Output of a DFT surrogate for possibly hypothetical materials (not first-principles results)

Q: What does ML-DFT-r2SCAN give for monoclinic Cd2Zr3Sn4 (space group P21/c, No. 14)?
A: The plasma frequency ω_p is 2.33 eV.

Q: What does ML-DFT-r2SCAN give for orthorhombic CaLa3Si18B2 (space group Cmmm, No. 65)?
A: The plasma frequency ω_p is 3.12 eV.

Q: What does ML-DFT-r2SCAN give for NaAg8Al4 (space group I4/mmm)?
A: The plasma frequency ω_p is 5.31 eV.

Q: What does ML-DFT-r2SCAN give for KIn5 (space group P6/mmm)?
A: The plasma frequency ω_p is 5.99 eV.

Q: What does ML-DFT-r2SCAN give for tetragonal AlPt5Te (space group P4/mmm, No. 123)?
A: The plasma frequency ω_p is 3.27 eV.

Task: estimate the ML-DFT-r2SCAN result for triclinic NbZnNi8MoAu (space group P-1, No. 2).
Answer: plasma frequency ω_p 2.70 eV

Q: What does ML-DFT-r2SCAN give for antiperovskite Ce3AlC?
A: The plasma frequency ω_p is 2.10 eV.

Q: What does ML-DFT-r2SCAN give for tetragonal TiCu5Pd9Au (space group P4/mmm, No. 123)?
A: The plasma frequency ω_p is 4.18 eV.

Q: What does ML-DFT-r2SCAN give for Sr2Nb2Sb6N3O9 (space group P4/mmm)?
A: The plasma frequency ω_p is 3.18 eV.

Task: estimate the ML-DFT-r2SCAN result for tetragonal ordered Sn0.8Si0.2 (space group I4/m, No. 87).
Answer: plasma frequency ω_p 8.01 eV

Q: What does ML-r2SCAN+rVV10 give for Sc6TlAgTe2Se4 (space group Pmn21)?
A: The plasma frequency ω_p is 2.15 eV.

Task: estimate the ML-DFT-r2SCAN result for tetragonal Rh4Zn2SnGa (space group P4/mmm, No. 123).
Answer: plasma frequency ω_p 4.84 eV

Q: What does ML-DFT-r2SCAN give for ZrTi3Sb2P2 (space group P3m1)?
A: The Drude plasma frequency calculated with r2SCAN is 2.24 eV.

Q: What does ML-r2SCAN, from the Fermi surface give for cubic Fe2BeH (space group Fm-3m, No. 225)?
A: The mean plasma energy ħω_p is 5.83 eV.

Q: What does ML-DFT-r2SCAN give for tetragonal ZrIr4Zn2Sn (space group P4/mmm, No. 123)?
A: The plasma frequency ω_p is 4.10 eV.

Task: estimate the ML-DFT-r2SCAN result for La2Pd3Al (space group Fmmm).
Answer: plasma frequency ω_p 3.35 eV

Q: What does ML-DFT-r2SCAN give for orthorhombic Li2Ga2NiPd2Rh (space group Pmmn, No. 59)?
A: The plasma frequency ω_p is 4.77 eV.

Q: What does ML-r2SCAN, from the Fermi surface give for cubic Ba2BiIrO6 (space group Fm-3m, No. 225)?
A: The mean plasma energy ħω_p is 1.59 eV.

Task: estimate the ML-DFT-r2SCAN result for triclinic BaMgGe (space group P1, No. 1).
Answer: plasma frequency ω_p 0.40 eV

Q: What does ML-DFT-r2SCAN give for monoclinic La2Y12ZnPd4 (space group C2/m, No. 12)?
A: The plasma frequency ω_p is 1.63 eV.

Task: estimate the ML-DFT-r2SCAN result for orthorhombic Y3As2Ir3Li (space group Amm2, No. 38).
Answer: plasma frequency ω_p 3.67 eV

Q: What does ML-DFT-r2SCAN give for tetragonal Sc6ZnIn (space group P4/mmm, No. 123)?
A: The plasma frequency ω_p is 2.51 eV.

Task: estimate the ML-DFT-r2SCAN result for tetragonal Sr2Au3In4Bi (space group P-4m2, No. 115).
Answer: plasma frequency ω_p 4.17 eV

Task: estimate the ML-DFT-r2SCAN result for hexagonal ErAl7Cu4Sb (space group P-62m, No. 189).
Answer: plasma frequency ω_p 4.21 eV